Estimates, from a fitted model

# ML-estimated lattice constant c [Å]; ML-estimated atomic volume Ω [Å³]; ML-estimated enthalpy of formation ΔH_f [eV/atom]
YNi₀.₉Co₃.₁Ge (No. 191) is 4.895 14.26 -0.42
ZnV₂K₂O₇ (No. 113) is 5.63 16.37 -2.34
Yb₃In₃Ge₂Rh (No. 189) is 4.147 21.7 -0.74
V₂Sr₃S₉ (No. 167) is 11.92 23.3 -1.43
P4/nmm YbFePO is 8.73 14.40 -1.96
Bi₀.₃Tm₀.₇VO₄ (No. 141) is 7.22 13.40 -2.79
PbPdLi (No. 189) is 4.608 18.23 -0.45
P-421m Sr2PbGe2O7 is 7.19 15.76 -2.36
I4/mcm Mn5Si0.56P0.44B2 is 10.46 10.20 -0.42
R-3 CoSn(SmO3)2 is 12.06 12.49 -2.77
FeSe₀.₃₉S₀.₆₁ (No. 129) is 6.63 17.78 -0.47
AlAgBe₂Se₄ (No. 121) is 9.64 20.2 -0.80
CdNd₂BaS₅ (No. 140) is 14.18 24.6 -2.03
Al₄MnTm₂Ge₂ (No. 139) is 20.17 18.42 -0.58
Be₂LiRb₃F₈ (No. 164) is 9.45 15.21 -3.35
P63/m Na3SmMo3As3O15 is 8.46 14.76 -2.07
P4/nmm EuSiP is 8.68 23.0 -0.95
R-3m In4S3 is 24.00 25.2 -0.52
P-3c1 Rb9Ga3P8O29 is 9.85 15.94 -2.57
rhodium monosulfide (No. 194) is 5.82 14.46 -0.46
In₄NiTb₂Ge₂ (No. 139) is 12.80 21.5 -0.57
Cu₃AlCa₃P₄ (No. 186) is 9.80 18.41 -0.90
NiTa₃Se₆ (No. 182) is 13.33 19.48 -0.85
Mo₃CrSe₈ (No. 187) is 15.73 20.0 -0.73
Co₈Mg₄Ba₅O₂₁ (No. 87) is 7.50 12.65 -2.16
P-3m1 In4Te7Pb is 13.61 34.7 -0.39
Au₃Hf (No. 194) is 6.16 17.55 -0.52
P4/nmm NdNi0.72Bi1.926In0.214 is 9.13 25.6 -0.64
P-3m1 Mg0.97Co0.03O2H2 is 4.741 8.15 -1.88
Ho₂H (No. 139) is 8.00 21.1 -0.44
lithium pertechnetate (No. 88) is 11.52 12.84 -1.70
BiMnCaF (No. 129) is 9.73 21.7 -1.79